Estimates, from a fitted model

Columns: ML-estimated bulk modulus [GPa]; ML-estimated characteristic Debye temperature [K]; ML-estimated temperature of fusion [K]; ML-estimated rigidity modulus [GPa]; ML-estimated atomic volume [Å³]
HN<sub>2</sub>I, 11.7 150 410 5.9 19.05
Mn0.99V0.01, 130 420 1500 74 12.27
LuZn6Sn6, 64 250 740 32 21.4
Zn<sub>2</sub>Si (Fm-3m, cubic), 77 400 980 49 17.27
Ca<sub>3</sub>Bi<sub>36</sub>CBr<sub>9</sub>, 32.7 120 660 12 33.2
Gd<sub>2</sub>Te<sub>2</sub>O<sub>7</sub>, 90 320 1600 40 14.76
V<sub>2</sub>Zn<sub>3</sub>H<sub>4</sub>O<sub>10</sub>, 66 400 930 30 10.51
Ta<sub>2</sub>Co<sub>4</sub>Te<sub>9</sub>, 33.5 180 1200 21 23.6
Fm-3m Rb2PtBr6, 13.8 120 810 7.1 31.5
F<sub>9</sub>In<sub>9</sub>Ir, 44.9 200 840 19 19.28
MnBrO, 30.1 220 1000 17 19.10
RbCrC<sub>3</sub>O<sub>5</sub>, 32.9 330 1000 19 14.47
Sc<sub>6</sub>Co<sub>23</sub>, 155 380 1500 59 13.03
EuS<sub>2</sub>Sb<sub>2</sub>, 36.9 200 1200 20 27.0
Al<sub>6</sub>Ca, 66 440 1100 31 19.83
SrPdF4, 66 300 1200 25 15.25
CoCl<sub>3</sub>, 23.1 230 520 14 21.5
H<sub>3</sub>Ga, 8.8 260 230 7.9 13.24
LiFe<sub>2</sub>P<sub>2</sub>, 85 470 1400 59 12.87
GdCoO<sub>3</sub>, 177 460 2000 90 10.54
RuN<sub>2</sub>, 339 710 1500 210 8.64
TeAs<sub>2</sub>, 45.8 220 790 25 25.0
Pnma GeCO3, 14.7 280 540 12 15.16
Fe<sub>3</sub>V<sub>2</sub>O<sub>8</sub>, 135 490 1600 55 11.16